β-Ga1.25Al0.75O3–β-Ga1.5In0.5O3 heterointerface, strained to β-AlIn0.25Ga0.75O3 (010) by an ML model of a dielectric-dependent hybrid with spin–orbit coupling (remark: this method failed a lab check) => electron barrier from the first layer into the second -1.3 eV
β-Al0.75In0.5Ga0.75O3–β-Ga1.75Al0.25O3 heterointerface, strained to β-Ga2O3 (010) by an ML model of a dielectric-dependent hybrid with spin–orbit coupling (remark: this method failed a lab check) => electron barrier from the first layer into the second 0.3 eV
AgSbO3–SrSnO3 heterointerface, strained to K0.5Ag0.5Ta0.75Sb0.25O3 (001) by an ML model of a dielectric-dependent hybrid with spin–orbit coupling (remark: this method failed a lab check) => electron barrier from the first layer into the second 2.3 eV
LaAlO3–BaGe0.25Hf0.75O3 heterointerface, strained to NaTa0.25Nb0.75O3 (001) by an ML model of a dielectric-dependent hybrid with spin–orbit coupling (remark: this method failed a lab check) => electron barrier from the first layer into the second 0.2 eV
PbGe0.5Zr0.5O3–AgNbO3 heterointerface, strained to SrTiO3 (001) by an ML model of a dielectric-dependent hybrid with spin–orbit coupling (remark: this method failed a lab check) => electron barrier from the first layer into the second -1.0 eV
Pb0.5Ba0.5ZrO3–BaSnO3 heterointerface, strained to Ba0.5Pb0.5HfO3 (001) by an ML model of a dielectric-dependent hybrid with spin–orbit coupling (remark: this method failed a lab check) => electron barrier from the first layer into the second -2.4 eV
NaTaO3–SrHfO3 heterointerface, strained to BiYO3 (001) by an ML model of a dielectric-dependent hybrid with spin–orbit coupling (remark: this method failed a lab check) => electron barrier from the first layer into the second 2.0 eV
β-Ga0.5Al1.5O3–β-Ga2O3 heterointerface, strained to β-Ga2O3 (001) by an ML model of a dielectric-dependent hybrid with spin–orbit coupling (remark: this method failed a lab check) => electron barrier from the first layer into the second -1.3 eV
KTaO3–LaLu0.5Sc0.5O3 heterointerface, strained to BaTiO3 (001) by an ML model of a dielectric-dependent hybrid with spin–orbit coupling (remark: this method failed a lab check) => electron barrier from the first layer into the second 3.0 eV
Ag0.5K0.5NbO3–PbSnO3 heterointerface, strained to Ba0.5Pb0.5TiO3 (001) by an ML model of a dielectric-dependent hybrid with spin–orbit coupling (remark: this method failed a lab check) => electron barrier from the first layer into the second 0.6 eV
PbSnO3/K0.5Na0.5Ta0.25Nb0.75O3 on SrTiO3(001) by an ML model of a dielectric-dependent hybrid with spin–orbit coupling (remark: this method failed a lab check) => electron barrier from the first layer into the second -0.6 eV
β-Ga2O3–β-Ga0.5Al1.5O3 heterointerface, strained to β-Ga2O3 (−201) by an ML model of a dielectric-dependent hybrid with spin–orbit coupling (remark: this method failed a lab check) => electron barrier from the first layer into the second 1.2 eV
KTaO3–Pb0.5Ba0.5SnO3 heterointerface, strained to SrTiO3 (001) by an ML model of a dielectric-dependent hybrid with spin–orbit coupling (remark: this method failed a lab check) => electron barrier from the first layer into the second -0.2 eV
BiScO3–Ca0.5Ba0.5SnO3 heterointerface, strained to PbZr0.5Hf0.5O3 (001) by an ML model of a dielectric-dependent hybrid with spin–orbit coupling (remark: this method failed a lab check) => electron barrier from the first layer into the second -1.1 eV
PbGe0.75Ti0.25O3–PbHfO3 heterointerface, strained to PrScO3 (001) by an ML model of a dielectric-dependent hybrid with spin–orbit coupling (remark: this method failed a lab check) => electron barrier from the first layer into the second 0.9 eV
β-Ga1.5In0.5O3–β-AlGaO3 heterointerface, strained to β-Al1.25In0.5Ga0.25O3 (−201) by an ML model of a dielectric-dependent hybrid with spin–orbit coupling (remark: this method failed a lab check) => electron barrier from the first layer into the second 0.9 eV